Surrogate-model predictions for known or invented materials (not simulated directly)

## Cr$_2$CuAs$_2$ [P-6m2]
ML-HSE06 results
predicted bandgap: 0.00 eV

## Rb$_3$Np$_2$AuS$_4$ [P2/m]
ML-HSE06 results
predicted bandgap: 0.56 eV

## TlTaO$_2$F$_2$ [P2$_1$/c]
ML-HSE06 results
predicted bandgap: 4.72 eV

## Ruddlesden–Popper KLaTiO$_4$
ML-HSE06 results
predicted bandgap: 4.06 eV

## La$_3$ThO$_5$N [P2$_1$/m]
ML-HSE06 results
predicted bandgap: 3.16 eV

## Ca$_8$O$_7$(O$_2$) [R-3m]
ML-HSE06 results
predicted bandgap: 5.08 eV

## Ag$_6$BrF$_7$ [R3]
ML-HSE06 results
predicted bandgap: 0.04 eV

## Lu$_2$Te$_3$O$_{12}$ [Pbcn]
ML-HSE06 results
predicted bandgap: 4.18 eV

## Y$_2$TeI$_2$ [P-6m2]
ML-HSE06 results
predicted bandgap: 0.00 eV

## Mn$_2$PdO$_6$ [P-31m]
ML-HSE06 results
predicted bandgap: 2.86 eV

## Ba$_3$Al$_2$As$_4$ [C2/c]
ML-HSE06 results
predicted bandgap: 1.66 eV

## Cd3Rh2H12 [Pn-3]
ML-HSE06 results
predicted bandgap: 2.98 eV

## BiPu$_4$O$_{10}$ [I4/m]
ML-HSE06 results
predicted bandgap: 0.65 eV

## Rb$_2$SnO$_2$ [P-1]
ML-G0W0 with spin-orbit coupling results
predicted bandgap: 3.29 eV

## Li$_3$TaO$_4$ [Pmn2$_1$]
ML-HSE06 results
predicted bandgap: 7.05 eV

## SrPt$_3$Si$_2$ [Pmmm]
ML-HSE06 results
predicted bandgap: 0.00 eV

## H36C30N8O3 [P-1]
ML-HSE06 results
predicted bandgap: 3.52 eV

## LaSc2NiMo6S11 [P-3]
ML-HSE06 results
predicted bandgap: 1.09 eV

## Ga$_4$AsP$_3$ [P3m1]
ML-GW (G0W0 from r²SCAN) results
predicted bandgap: 2.09 eV

## In2SrTlSb2 [Pmc21]
ML-HSE06 results
predicted bandgap: 0.00 eV

## YIn$_2$N$_3$ [Cmc2$_1$]
ML-HSE06 results
predicted bandgap: 1.87 eV

## Ba$_2$HIO$_6$ [Cm]
ML-HSE06 results
predicted bandgap: 4.22 eV

## TaAuSe$_5$ [Cmcm]
ML-HSE06 results
predicted bandgap: 0.00 eV

## Be$_{23}$SnGe$_2$P$_{14}$ [Cmcm]
ML-HSE06 results
predicted bandgap: 0.79 eV